formula, symmetry, method, result
Yb2Ta8Pd, C2/m, ML-r²SCAN, ωp 2.6 eV
Hf2PdGe2, P6_3/mmc, ML-r²SCAN, ωp 2.7 eV
La2CuZn16, R3m, ML-r²SCAN, ωp 3.7 eV
ordered Mg1.5Zn1.5Ag, Pmmm, ML-r²SCAN, ωp 8.0 eV
YMgZrZn2, Cm, ML-r²SCAN, ωp 2.7 eV
ScIrAl5, P4/mmm, ML-r²SCAN, ωp 4.9 eV
LiMnPtSn, F-43m, "ML-r²SCAN, from the Fermi surface", mean plasma frequency 5.9 eV
Ti12Rh3Si, Pmmm, ML-r²SCAN, ωp 2.1 eV
Hf2VCsN, P4/mmm, ML-r²SCAN, ωp 2.8 eV
LaPt2AlSi, P4/nmm, "ML-r²SCAN, from the Fermi surface", mean plasma frequency 4.4 eV
Rh3Ir2Al5, R-3m, ML-r²SCAN, ωp 4.6 eV
Ba2Sr2SbPd, P-4m2, ML-r²SCAN, ωp 1.9 eV
Zr7ScAu2C6, P212121, ML-r²SCAN, ωp 2.1 eV
BaPt2GaGe, P3m1, ML-r²SCAN, ωp 4.8 eV
Zr3Ir, P4/mmm, ML-r²SCAN, ωp 4.6 eV
NbMnFe6, R-3m, ML-r²SCAN, ωp 3.6 eV
Ca6SiNi2, P2/m, ML-r²SCAN+rVV10, ωp 2.2 eV
La2RhIrAl4, I4/mmm, ML-r²SCAN, ωp 3.5 eV
TbNiAs2, P4/nmm, ML-r²SCAN, ωp 4.3 eV
ScTi5Ru6, P3, ML-r²SCAN, ωp 4.3 eV
Cr3Pd12Zn, P4/mmm, ML-r²SCAN, ωp 3.4 eV
Hf4AlN2, P2_1/c, ML-r²SCAN, ωp 2.9 eV
CaLa2Ag2Al7, R-3m, ML-r²SCAN, ωp 3.8 eV
Nb3V7FeIn, P3m1, ML-r²SCAN, ωp 2.2 eV